ML estimates for real and hypothetical materials.

ML-r2SCAN meta-GGA run on Fe6Co2PtW (R-3m) finished: bulk modulus = 195 GPa
ML-r2SCAN meta-GGA run on Y2Rh3TaSi4 (P-4m2) finished: bulk modulus = 158 GPa
ML-r2SCAN meta-GGA run on Mg5Ta3Ga8Ag8Ir6 (C2/m) finished: bulk modulus = 132 GPa
ML-r2SCAN meta-GGA run on CoCu2Si4B22 (P3m1) finished: bulk modulus = 188 GPa
ML-r2SCAN meta-GGA run on La2NbAlC (Imm2) finished: bulk modulus = 75 GPa
ML-r2SCAN+rVV10 run on PdCu2Be6 (I4/mmm) finished: bulk modulus = 156 GPa
ML-r2SCAN meta-GGA run on HfTiSbN (Pm) finished: bulk modulus = 133 GPa
ML-r2SCAN meta-GGA run on La3Ag2In9 (Immm) finished: bulk modulus = 62 GPa
ML-r2SCAN meta-GGA run on DyNi4Au (F-43m) finished: bulk modulus = 164 GPa
ML-r2SCAN meta-GGA run on TiTaSnC (Cmm2) finished: bulk modulus = 160 GPa
ML-r2SCAN+rVV10 run on LaCaCu2Bi2 (P3m1) finished: bulk modulus = 57 GPa
ML-r2SCAN meta-GGA run on RbGdHfO4 (P-421m) finished: bulk modulus = 81 GPa